compound  symmetry  case  method  remark  result
Ga2Hf3(212) surface  P42/mnm, #136  -  ML-r2SCAN  -  work function 4.04 eV
Sc2YSiSb3O12  P1, #1  -  ML-r2SCAN, quasi-harmonic to first order  -  average linear CTE at 300 K (r2SCAN) 5.2 ppm/K
Ag2KCsCl3F3  Pm, #6  -  ML-r2SCAN+rVV10  -  predicted energy band gap 0.04 eV
NaMoO2(PO4)  Fddd  -  ML-r2SCAN  -  optical permittivity ε_opt 3.21
cadmium selenide (CdSe)  F-43m, #216  (211) facet  ML-r2SCAN+rVV10  -  E_surf 0.64 J/m²
ordered PuTi3Si1.5Ge0.5  P4/mmm, #123  -  ML-r2SCAN  -  formation enthalpy -0.61 eV/atom
crystalline HfIrN2 on amorphous Al2O3 with 7 O/nm² between them  -  -  ML-r2SCAN  a learned potential made the glass; this method failed a lab check  WF_eff 5.35 eV
interface of Sr0.5Pb0.5Zr0.25Ti0.75O3 with Ba0.5Sr0.5Zr0.25Ti0.75O3, (001) orientation, at the in-plane lattice constant of KTa0.5Nb0.5O3  -  -  an ML model of a dielectric-dependent hybrid+SOC  this method failed a lab check  CBO (Ba0.5Sr0.5Zr0.25Ti0.75O3 − Sr0.5Pb0.5Zr0.25Ti0.75O3) -0.02 eV
chalcopyrite AgInTe2(001) on monoclinic B4C(010)  -  -  ML-r2SCAN+rVV10  this method failed a lab check  interfacial work of separation 2.17 J/m²
amorphous Sb26Ga8Te42Se24  -  -  ML-HSE06  a learned potential made the glass  predicted Eg excluding tail states 1.40 eV
lithium zirconium chloride (Li2ZrCl6)  R-3, #148  -  ML-r2SCAN+rVV10  -  effective mass of holes 2.26 m0
ordered Hg0.5Cd0.5S  Pna21, #33  hydrogen interstitial (H(i))  ML-HSE06  further charges may be stable  (0/+1) thermodynamic transition level above the valence band edge 1.33 eV